Learned estimates of DFT results for known or invented materials

MgAuGa (space group P-62m) was studied in ML-r2SCAN, where its imaginary permittivity ε″ at 633 nm equals 19.0.
Mg2Pd2AgZn5 (space group P4/mbm) was studied in ML-r2SCAN, where its imaginary permittivity ε″ at 633 nm equals 13.4.
InRu5Ga6 (space group Immm) was studied in ML-r2SCAN, where its imaginary permittivity ε″ at 633 nm equals 19.0.
Cs7RbAs16Pt16 (space group P4/nmm) was studied in ML-r2SCAN, where its imaginary permittivity ε″ at 633 nm equals 9.4.
AuY₂Si (space group P2₁/m) was studied in ML-r2SCAN, where its imaginary permittivity ε″ at 633 nm equals 16.8.
Sn₃Co₄Ga₃Ti₂ (space group P6₃22) was studied in ML-r2SCAN, where its imaginary permittivity ε″ at 633 nm equals 20.9.
Within ML-r2SCAN+rVV10, Au₂Se₃ (space group Immm) is found to have an imaginary permittivity ε″ at 633 nm of 12.6.
Within ML-r2SCAN, Pd₄Mg₇Ca₃ (space group C2/m) is found to have an imaginary permittivity ε″ at 633 nm of 8.4.
Within ML-r2SCAN, HfGe3 (space group I4/mmm) is found to have an imaginary permittivity ε″ at 633 nm of 34.2.
Within ML-r2SCAN, CuPtZrMg (space group F-43m) is found to have an imaginary permittivity ε″ at 633 nm of 12.3.
Al₆Ni₅ (space group Immm) was studied in ML-r2SCAN, where its imaginary permittivity ε″ at 633 nm equals 9.2.
K₆Ir₇Mg₄ (space group Im-3m) was studied in ML-r2SCAN, where its imaginary permittivity ε″ at 633 nm equals 12.2.
PtNi₃Ca₂Ge₄ (space group P-4m2) was studied in ML-r2SCAN, where its imaginary permittivity ε″ at 633 nm equals 11.7.
Within ML-r2SCAN, Pt₂NiZn₂Al₃Y₈ (space group P-3m1) is found to have an imaginary permittivity ε″ at 633 nm of 16.1.
TiPtYCu (space group F-43m) was studied in ML-r2SCAN, where its imaginary permittivity ε″ at 633 nm equals 9.6.
Au₂CuLa (space group Cmcm) was studied in ML-r2SCAN, where its imaginary permittivity ε″ at 633 nm equals 13.8.
Within ML-r2SCAN, WCrB2 (space group I41md) is found to have an imaginary permittivity ε″ at 633 nm of 25.6.
Pt₂YSi₂ (space group Pm) was studied in ML-r2SCAN, where its imaginary permittivity ε″ at 633 nm equals 13.0.
Within ML-r2SCAN, Ir₆RuTi (space group P4/mmm) is found to have an imaginary permittivity ε″ at 633 nm of 43.8.
Within ML-r2SCAN, GaRh₂SrGe (space group I4mm) is found to have an imaginary permittivity ε″ at 633 nm of 16.8.
Within ML-r2SCAN, RhP₃ (space group Im-3) is found to have an imaginary permittivity ε″ at 633 nm of 6.8.
Nb4Si4MoW (space group P4/mbm) was studied in ML-r2SCAN, where its imaginary permittivity ε″ at 633 nm equals 22.0.
Within ML-r2SCAN, SnLaPt10 (space group Pmmm) is found to have an imaginary permittivity ε″ at 633 nm of 26.4.
Al₂IrFe₂B₂ (space group Cmmm) was studied in ML-r2SCAN, where its imaginary permittivity ε″ at 633 nm equals 15.1.